Machine-learning estimates for materials that may not exist (not first-principles results)

Q: What does ML-r²SCAN+rVV10 give for Ge₄H₅N₅O₄ (Pc)?
A: The electron effective mass is 0.47 m_0.

Task: estimate the ML-r2SCAN meta-GGA result for Cu2GeTeSe2 (P3221).
Answer: electron effective mass 0.135 m_0

Task: estimate the ML-r²SCAN+rVV10 result for Ba₂MgIn₂P₄ (C2/m).
Answer: electron effective mass 0.37 m_0

Q: What does ML-r2SCAN meta-GGA give for Lu₃SbO₇ (P-1)?
A: The electron effective mass is 0.53 m_0.

Q: What does ML-r²SCAN+rVV10 give for Rb₆Sr₂Bi₄Pd₃Pt (Cmcm)?
A: The electron effective mass is 0.50 m_0.

Q: What does ML-r²SCAN+rVV10 give for KTl₂UBr₈ (P2/m)?
A: The electron effective mass is 10.0 m_0.

Q: What does ML-r²SCAN+rVV10 give for Tl₂TcBr₆ (Fm-3m)?
A: The electron effective mass is 1.26 m_0.

Q: What does ML-HSE06 with spin-orbit coupling where it matters, over all directions give for NdSi₃O (P-3m1)?
A: The electron effective mass is 0.40 m_0.

Task: estimate the ML-r2SCAN meta-GGA result for Ca23Zr4VO32 (Pnma).
Answer: electron effective mass 1.48 m_0

Task: estimate the ML-r²SCAN+rVV10 result for BaSr₃Ti₄O₁₂ (R3m).
Answer: electron effective mass 1.07 m_0

Task: estimate the ML-r²SCAN+U result for U₂Mn₂Cr₂Co₂F₁₇ (C2/m).
Answer: electron effective mass 11.5 m_0

Task: estimate the ML-r²SCAN+rVV10 result for CsCaI₃ (P6₃/mmc).
Answer: electron effective mass 0.73 m_0

Q: What does ML-r²SCAN+rVV10 give for K₆CaHg₂S₆ (P-1)?
A: The electron effective mass is 0.46 m_0.

Q: What does ML-r²SCAN+rVV10 give for Li₄YTl₃I₃Cl₇ (P-1)?
A: The electron effective mass is 1.10 m_0.

Q: What does ML-r²SCAN+rVV10 give for Cs₄AlAuAs₂ (C2/m)?
A: The electron effective mass is 0.50 m_0.

Q: What does ML-r²SCAN+rVV10 give for Ca₃Ce₂ThP₆ (C2/m)?
A: The electron effective mass is 23.3 m_0.

Q: What does ML-r²SCAN+U give for BaMnNpO₅ (C2/c)?
A: The electron effective mass is 3.2 m_0.

Q: What does ML-r2SCAN meta-GGA give for InP₃O₉ (Cm)?
A: The electron effective mass is 0.58 m_0.

Q: What does ML-r2SCAN meta-GGA give for Y₂Ti₂O₅S₂ (I4/mmm)?
A: The electron effective mass is 0.88 m_0.

Task: estimate the ML-r2SCAN meta-GGA result for Mg₃RuO₄ (I-43m).
Answer: electron effective mass 1.45 m_0

Task: estimate the ML-r2SCAN meta-GGA result for BaLa2Se4 (P41).
Answer: electron effective mass 0.73 m_0

Q: What does ML-r²SCAN+rVV10 give for Tl₆SeS₂ (P31m)?
A: The electron effective mass is 0.45 m_0.

Task: estimate the ML-r2SCAN meta-GGA result for KRb₂Mg₂H₇ (C222₁).
Answer: electron effective mass 0.62 m_0

Task: estimate the ML-r²SCAN+U result for V₂Sb(BiO₄)₃ (C2/c).
Answer: electron effective mass 3.0 m_0